# Output of a DFT surrogate for possibly hypothetical materials (not first-principles results)

We ran ML-r²SCAN on the (100) Ge$_{4}$N$_{5}$ surface in I4/m, no. 87 and found that its surface energy is 0.8 J/m².

We ran ML-r2SCAN+rVV10 on KCl(001) covered by Tl(0001) (remark: this method failed a lab check) and found that its ideal work of separation (W$_{sep}$) is 0.2 J/m².

We ran ML-r²SCAN on the (02$\bar{2}$1) Rh$_{6}$CoPd$_{7}$ surface in R$\bar{3}$, no. 148 and found that its surface energy is 1.9 J/m².

We ran ML-RPBE on the (113) Ru$_{4}$IrGa$_{5}$Zn$_{6}$Mn$_{2}$ surface in P4/mmm, no. 123 and found that its energy of hydrogen adsorption with the revised Perdew–Burke–Ernzerhof (RPBE) functional is -0.5 eV.

We ran ML-r2SCAN+U on V$_{4}$CrO$_{12}$ in P$\bar{1}$, no. 2 and found that its formation energy from the elements is -2.2 eV atom⁻¹.

We ran ML-HSE06, on the structure from r2SCAN on Ti$_{6}$Ge$_{5}$N$_{2}$O$_{19}$ in P$\bar{1}$, no. 2 and found that its high-frequency dielectric constant (HSE06) is 4.4.

When TlMgSm in P$\bar{6}$2m, no. 189 is calculated with ML-r²SCAN, the formation energy from the elements is -0.5 eV atom⁻¹.

We ran ML-r2SCAN+rVV10 on Fddd RuAl2(111) on I4/mmm Ca4Sb2O(001) (remark: this method failed a lab check) and found that its separation work is 1.2 J/m².

We ran ML-r2SCAN+D3 on amorphous Ga$_{13}$Ge$_{47}$Si$_{7}$Se$_{33}$ (at.%) (remark: a learned potential made the glass) and found that its estimated E$_{g}$ excluding tail states is 1.4 eV.

We ran ML-r2SCAN+rVV10 on La$_{14}$Ca$_{21}$Sb$_{15}$N$_{10}$ in Cmmm, no. 65 and found that its formation energy from the elements is -1.3 eV atom⁻¹.

We ran ML-r2SCAN with HSE06 band edges on a ScH$_{2}$/AlGaN$_{2}$(000$\bar{1}$) Schottky junction (remark: this method failed a lab check) and found that its φ$_{Bn}$ is 1.4 eV.

We ran ML-HSE on the (001) CuSrF$_{5}$ surface in C2/c, no. 15 (from the bulk band edges) and found that its ionization potential is 9.9 eV.

When the Cr$_{\mathrm{Ge}}$ defect in GeCr$_{2}$O$_{8}$ in P2$_{1}$3, no. 198 is calculated with ML-HSE (remark: further charges may be stable), the transition level ε(+1/0) measured from the VBM is 1.2 eV.

When Ca$_{2}$Mg$_{2}$CN$_{4}$ in R$\bar{3}$m, no. 166 is calculated with ML-HSE, the electronic contribution to the dielectric constant is 4.0.

When the (111) ZnBa$_{3}$Si$_{3}$ surface in Cmc2$_{1}$, no. 36 is calculated with ML-r²SCAN, the E$_{vac}$ − E$_{F}$ is 2.2 eV.

We ran ML-r²SCAN on GaFe$_{5}$Sc$_{2}$B$_{2}$ in P4/mbm, no. 127 and found that its bulk modulus is 138 GPa.

We ran ML-DD-r2SCANH with spin-orbit coupling on Ca7SeCl12 in R-3 and found that its estimated energy gap is 7.5 eV.

We ran ML-r²SCAN on the (10$\bar{1}$10) InScS$_{2}$ surface in R$\bar{3}$m, no. 166 (from the bulk band edges) and found that its ionization potential is 4.3 eV.

We ran ML-r²SCAN on amorphous Al$_{0.57}$Si$_{0.36}$W$_{0.07}$O$_{1.15}$N$_{0.42}$ (remark: a learned potential made the glass) and found that its ε(0) is 8.

When amorphous Ge$_{50}$Si$_{4}$As$_{24}$Se$_{22}$ (at.%) is calculated with ML-HSE (remark: a learned potential made the glass), the estimated E$_{g}$ excluding tail states is 1.6 eV.

When Zr$_{4}$PdNi$_{3}$ in R3, no. 146 is calculated with ML-r²SCAN, the formation energy from the elements is -0.5 eV atom⁻¹.

We ran ML-r²SCAN on ScNiGe4Pd14 in P3m1 and found that its estimated energy gap is 0.0 eV.

We ran ML-r2SCAN with HSE06's shift on amorphous TeO$_{2}$–ZnO–GeO$_{2}$ (69 mol% TeO$_{2}$, 26 mol% ZnO, 5 mol% GeO$_{2}$) (remark: a learned potential made the glass; this method failed a lab check) and found that its estimated optical band gap (Tauc) is 3.7 eV.

When AuZr$_{4}$C$_{3}$ in P6$_{3}$/mmc, no. 194 is calculated with ML-r²SCAN, the formation energy from the elements is -0.9 eV atom⁻¹.